# Machine-learning estimates for possibly hypothetical materials

ML-r²SCAN run on crystalline CuNb/Al2O3 stack (remark: a learned potential made the glass; this method failed a lab check) finished: effective work function = 4.02 eV
ML-r²SCAN run on BePd/ZrO2 stack (remark: a learned potential made the glass; this method failed a lab check) finished: effective work function = 3.98 eV
ML-r²SCAN run on Ga3Y/HfSiO4 stack (remark: a learned potential made the glass; this method failed a lab check) finished: effective work function = 3.79 eV
ML-r²SCAN run on crystalline MoAlC2/HfSiO4 stack, with 4.5 interfacial O atoms per nm² (remark: a learned potential made the glass; this method failed a lab check) finished: effective work function = 4.25 eV
ML-r²SCAN run on TiPd/HfO2 stack (remark: a learned potential made the glass; this method failed a lab check) finished: effective work function = 3.75 eV
ML-r²SCAN run on Au3Zn/Al2O3 stack (remark: a learned potential made the glass; this method failed a lab check) finished: effective work function = 4.48 eV
ML-r²SCAN run on Sn3Ta on amorphous ZrO2 with 4.5 O/nm² between them (remark: a learned potential made the glass; this method failed a lab check) finished: effective work function = 4.33 eV
ML-r²SCAN run on Pt3Al/ZrO2 stack, with 4.5 interfacial O atoms per nm² (remark: a learned potential made the glass; this method failed a lab check) finished: effective work function = 5.33 eV
ML-r²SCAN run on crystalline W3Pt/Al2O3 stack (remark: a learned potential made the glass; this method failed a lab check) finished: effective work function = 4.62 eV
ML-r²SCAN run on crystalline MoNbN2/ZrO2 stack, with 2 interfacial O atoms per nm² (remark: a learned potential made the glass; this method failed a lab check) finished: effective work function = 4.31 eV
ML-r²SCAN run on AlPb/Al2O3 stack, with 7 interfacial O atoms per nm² (remark: a learned potential made the glass; this method failed a lab check) finished: effective work function = 4.25 eV
ML-r²SCAN run on crystalline Hf3TiC4 on amorphous Al2O3 with 4.5 O/nm² between them (remark: a learned potential made the glass; this method failed a lab check) finished: effective work function = 3.65 eV
ML-r²SCAN run on crystalline Ag3Pt/Al2O3 stack (remark: a learned potential made the glass; this method failed a lab check) finished: effective work function = 4.76 eV
ML-r²SCAN run on crystalline MoTiN2/ZrO2 stack, with 4.5 interfacial O atoms per nm² (remark: a learned potential made the glass; this method failed a lab check) finished: effective work function = 5.01 eV
ML-r²SCAN run on RhSb/HfO2 stack (remark: a learned potential made the glass; this method failed a lab check) finished: effective work function = 4.80 eV
ML-r²SCAN run on Hf3Ga/Al2O3 stack (remark: a learned potential made the glass; this method failed a lab check) finished: effective work function = 3.72 eV